Please note that all values here are machine-learned estimates of the indicated method's results, not actual calculations or measurements. Some random noise has been added.

The ML-estimated r2SCAN functional places the dopant segregation energy (best interface site relative to the semiconductor interior, negative if the interface is preferred) for an interface between WGe2 and Si(111) containing the As-on-Si substitution (remark: an idealized interface) at about -0.7 eV.
In the case of substitutional Be on the Ge site placed at the CoSi2-on-Ge(111) interface (remark: an idealized interface), the dopant segregation energy (best interface site relative to the semiconductor interior, negative if the interface is preferred) from ML-estimated r2SCAN is 0.1 eV.
If you need the interfacial dopant segregation energy for substitutional P at an interface site in the PdSn/Si(111) stack (remark: an idealized interface), ML-estimated r2SCAN gives about -0.78 eV.
With the ML-estimated r2SCAN functional, the energy of segregation (dopant at the optimal interface site minus dopant in the semiconductor) for the Mo interstitial at an interface site in the amorphous Si0.7Ge0.3O2/Si(001) stack (remark: an idealized interface; a learned potential made the glass) works out to 0.1 eV.
